# Approximate values from a learned model for possibly hypothetical materials (not simulated directly)

the Ba0.5Ca0.5SnO3–LaYO3 heterointerface (substrate: BaSnO3(001)) was studied in an ML model of a dielectric-dependent hybrid with spin–orbit coupling (remark: this method failed a lab check), where its valence band lineup (Ba0.5Ca0.5SnO3 measured from LaYO3) equals -0.6 eV.

the La0.5Y0.5Al0.5In0.5O3–NaSbO3 heterointerface (substrate: SrTiO3(001)) was studied in an ML model of a dielectric-dependent hybrid with spin–orbit coupling (remark: this method failed a lab check), where its valence band lineup (La0.5Y0.5Al0.5In0.5O3 measured from NaSbO3) equals 0.6 eV.

the β-(Al0.375Ga0.625)2O3–β-(Al0.75Ga0.25)2O3 heterointerface (substrate: β-In0.25Ga1.75O3(−201)) was studied in an ML model of a dielectric-dependent hybrid with spin–orbit coupling (remark: this method failed a lab check), where its valence band lineup (β-Al0.75Ga1.25O3 measured from β-Al1.5Ga0.5O3) equals 0.2 eV.

the SrZrO3–La0.5Y0.5LuO3 heterointerface (substrate: SrSnO3(001)) was studied in an ML model of a dielectric-dependent hybrid with spin–orbit coupling (remark: this method failed a lab check), where its valence band lineup (SrZrO3 measured from La0.5Y0.5LuO3) equals -1.0 eV.

BaSnO3/SrHfO3 on PrScO3(001) was studied in an ML model of a dielectric-dependent hybrid with spin–orbit coupling (remark: this method failed a lab check), where its valence band lineup (BaSnO3 measured from SrHfO3) equals -0.2 eV.

Within an ML model of a dielectric-dependent hybrid with spin–orbit coupling, the β-Al0.75In0.25GaO3–β-(Al0.375Ga0.625)2O3 heterointerface (substrate: β-Al0.75In0.25GaO3(001)) (remark: this method failed a lab check) is found to have a valence band lineup (β-Al0.75In0.25GaO3 measured from β-Al0.75Ga1.25O3) of 0.0 eV.

the PbHf0.25Sn0.75O3–Ca0.5Pb0.5ZrO3 heterointerface (substrate: PrScO3(001)) was studied in an ML model of a dielectric-dependent hybrid with spin–orbit coupling (remark: this method failed a lab check), where its valence band lineup (PbHf0.25Sn0.75O3 measured from Ca0.5Pb0.5ZrO3) equals -0.6 eV.

the β-Al0.75In0.5Ga0.75O3–β-Al1.5In0.25Ga0.25O3 heterointerface (substrate: β-AlGaO3(−201)) was studied in an ML model of a dielectric-dependent hybrid with spin–orbit coupling (remark: this method failed a lab check), where its valence band lineup (β-Al0.75In0.5Ga0.75O3 measured from β-Al1.5In0.25Ga0.25O3) equals 0.5 eV.